formula & symmetry & method & reflectance (650 nm) [%] \\
\hline
Ga$_2$PdTa & P4/mmm, #123 & ML-r²SCAN & 53.8 \\
LaIr2 & P63/mmc & ML-r²SCAN & 62.6 \\
Ti2GeTc & P63/mmc & ML-r²SCAN & 55.5 \\
TaV2Ho2 & R-3m & ML-r²SCAN & 54.8 \\
Cr$_3$La & P6$_3$/mmc, #194 & ML-r²SCAN & 54.8 \\
IrCoLaSi$_2$ & I$\bar{4}$m2, #119 & ML-r²SCAN & 46.7 \\
NbGaO$_2$ & Pm, #6 & ML-r²SCAN & 43.0 \\
BiAu$_5$ & Cmmm, #65 & ML-r²SCAN & 68.7 \\
RhSrSi$_2$ & P2$_1$/m, #11 & ML-r²SCAN & 46.0 \\
ordered In$_{0.375}$Al$_{0.25}$Ga$_{0.375}$ & Cmcm, #63 & ML-r²SCAN & 85.5 \\
ordered NbPtGe$_{0.5}$Si$_{1.5}$ & Cm, #8 & ML-r²SCAN & 51.6 \\
Ga$_{12}$RhSc$_4$ & Im$\bar{3}$m, #229 & ML-r²SCAN & 59.0 \\
CdBiSr$_2$O$_6$ & Pmn2$_1$, #31 & ML-r²SCAN & 11.7 \\
Cu$_3$NiSc$_2$ & P$\bar{3}$m1, #164 & ML-r²SCAN & 52.0 \\
RhCoNb$_4$ & P$\bar{3}$m1, #164 & ML-r²SCAN & 66.4 \\
Tm2GeTe & R-3m & ML-r2SCAN+rVV10 & 39.3 \\